Ni6H5ClBr2O (space group P21/c)
functional: ML-HSE06
estimated VBM–CBM gap: 2.60 eV

Ga4GeTe4 (space group I-4)
functional: ML-HSE06
estimated VBM–CBM gap: 1.59 eV

triclinic ReH7C2O5 (space group #2)
functional: ML-G0W0 with spin-orbit coupling
estimated VBM–CBM gap: 6.46 eV

kirchhoffite (CsSi2BO6)
functional: ML-HSE06
estimated VBM–CBM gap: 7.06 eV

orthorhombic CaNbTl2SiO6 (space group #20)
functional: ML-HSE06
estimated VBM–CBM gap: 1.56 eV

trigonal Cu2ScAlO4 (space group #143)
functional: ML-HSE06
estimated VBM–CBM gap: 2.71 eV

orthorhombic Tl2Re3PbI13 (space group #44)
functional: ML-HSE06
estimated VBM–CBM gap: 1.88 eV

MgHg2Cd2Te5 (space group Cm)
functional: ML-HSE06
estimated VBM–CBM gap: 1.11 eV

monoclinic Sc4Cr2Si3C3 (space group #15)
functional: ML-HSE06
estimated VBM–CBM gap: 0.00 eV

monoclinic Sc4PSe2S (space group #10)
functional: ML-HSE06
estimated VBM–CBM gap: 0.00 eV

tetragonal ErAgS2 (space group #92)
functional: ML-HSE06
remark: 4f levels left out
estimated VBM–CBM gap: 2.64 eV

tetragonal Ra3MnO5 (space group #140)
functional: ML-HSE06
estimated VBM–CBM gap: 2.39 eV

cubic dysprosium(III) sulfide (Dy2S3) (space group #206)
functional: ML-DD-r2SCANH
remark: 4f levels left out
estimated VBM–CBM gap: 3.83 eV

monoclinic BiSbS (space group #11)
functional: ML-HSEsol
estimated VBM–CBM gap: 0.00 eV

orthorhombic TlS3N6O8F3 (space group #19)
functional: ML-HSE06
estimated VBM–CBM gap: 4.45 eV

In2WN4 (space group P4122)
functional: ML-HSE06
estimated VBM–CBM gap: 1.41 eV

tetragonal Mg14CoCrO16 (space group #123)
functional: ML-HSE06
estimated VBM–CBM gap: 1.20 eV

FeNiP2 (space group P63/mmc)
functional: ML-HSE06
estimated VBM–CBM gap: 0.00 eV

PbCrF4 (space group I4/mcm)
functional: ML-HSE06
estimated VBM–CBM gap: 3.62 eV

monoclinic Si5As5I3 (space group #12)
functional: ML-HSE06
estimated VBM–CBM gap: 1.88 eV

monoclinic GeClF (space group #11)
functional: ML-HSE06
estimated VBM–CBM gap: 4.46 eV

monoclinic ordered Cs1.5Rb0.5AuBi (space group #6)
functional: ML-HSE06
estimated VBM–CBM gap: 1.38 eV

rhombohedral ThH2Cl2 (space group #166)
functional: ML-HSE06
estimated VBM–CBM gap: 4.14 eV

SrAl2O4 (space group P6322)
functional: ML-DD-RSH-CAM
estimated VBM–CBM gap: 7.82 eV